Estimates for ideal, clean interfaces

fluorite-type DyH2 (111) on an orthorhombic Nb5B6 (010) substrate
functional: ML-predicted r2SCAN+rVV10
ideal work of separation: 2.65 J m-2

Pm-3m VRh3(100) on Fm-3m InTe(111)
functional: ML-predicted r2SCAN+rVV10
ideal work of separation: 2.63 J m-2

cubic Ba3SnO (111) on a tetragonal Ta2Ni (211) substrate
functional: ML-predicted r2SCAN+rVV10
ideal work of separation: 2.34 J m-2

tetragonal HfSiS (001) on an orthorhombic Y3TaO7 (010) substrate
functional: ML-predicted r2SCAN+rVV10
remark: this method failed a lab check: work of separation
ideal work of separation: 0.85 J m-2

P63/mmc CuScO2(11-22) on Fm-3m Li2S(110)
functional: ML-predicted r2SCAN+rVV10
ideal work of separation: 1.15 J m-2

hexagonal TaSi2 (10-10) on a hexagonal ZrB2 (0001) substrate
functional: ML-predicted r2SCAN+rVV10
ideal work of separation: 4.3 J m-2

hexagonal HfB2 (0001) on a TaN (10-10) [P-6m2] substrate
functional: ML-predicted r2SCAN+rVV10
ideal work of separation: 4.31 J m-2

bcc Nb (100) on a trigonal ZrSe2 (0001) substrate
functional: ML-predicted r2SCAN+rVV10
remark: this method failed a lab check: work of separation
ideal work of separation: 2.21 J m-2

cubic SrPd2 (100) on a trigonal SrSb2O6 (10-12) substrate
functional: ML-predicted r2SCAN+rVV10
remark: this method failed a lab check: work of separation
ideal work of separation: 2.56 J m-2

tetragonal NbAs (001) on a cubic LuPd (110) substrate
functional: ML-predicted r2SCAN+rVV10
ideal work of separation: 3.09 J m-2

Pm-3m VTc(111) on F-43m AlSb(111)A
functional: ML-predicted r2SCAN+rVV10
remark: this method failed a lab check: work of separation
ideal work of separation: 3.75 J m-2

Li (110) deposited on Pt-terminated PtCoO2 (0001)
functional: ML-predicted r2SCAN+rVV10
remark: this method has passed no lab check, and failed one on pairs that react
ideal work of separation: 3.75 J m-2

Ag(001) on NaTaO3(001) (orthorhombic perovskite structure)
functional: ML-predicted r2SCAN+rVV10
remark: this method failed a lab check: a work of adhesion's change between two substrates
ideal work of separation: 0.65 J m-2

cubic ScAl3 (100) on a hexagonal Zr (0001) substrate
functional: ML-predicted r2SCAN+rVV10
ideal work of separation: 3.69 J m-2

P63/mmc Ti(10-11) on Pm-3m BaMoO3(110)
functional: ML-predicted r2SCAN+rVV10
ideal work of separation: 3.3 J m-2

AgMg (110) deposited on Mo-terminated MoB2 (0001)
functional: ML-predicted r2SCAN+rVV10
remark: this method has passed no lab check, and failed one on pairs that react
ideal work of separation: 3.07 J m-2

cubic Laves phase YPt2 (110) on a 413 MAX phase AlTi4N3 (0001) substrate
functional: ML-predicted r2SCAN+rVV10
ideal work of separation: 4.57 J m-2

bct Pa (101) on a hexagonal Zr (0001) substrate
functional: ML-predicted r2SCAN+rVV10
ideal work of separation: 3.43 J m-2

hexagonal Mg (0001) on a perovskite NdRhO3 (100) substrate
functional: ML-predicted r2SCAN+rVV10
remark: this method failed a lab check: work of separation
ideal work of separation: 3.11 J m-2

P-3m1 Ta2C(0001) on Pm-3m Pd3Sn(111)
functional: ML-predicted r2SCAN+rVV10
ideal work of separation: 4.29 J m-2

I41md NbAs(001) on Fd-3m Lu2Ti2O7(110)
functional: ML-predicted r2SCAN+rVV10
remark: this method failed a lab check: work of separation
ideal work of separation: 2.21 J m-2

fcc Rh (111) on a C15 MgCu2 (110) substrate
functional: ML-predicted r2SCAN+rVV10
ideal work of separation: 3.73 J m-2

R-3m RbTmS2(10-11) on Pnma PbBr2(101)
functional: ML-predicted r2SCAN+rVV10
ideal work of separation: 0.56 J m-2

monoclinic As2Se3 (010) on a cubic PbS (110) substrate
functional: ML-predicted r2SCAN+rVV10
ideal work of separation: 0.41 J m-2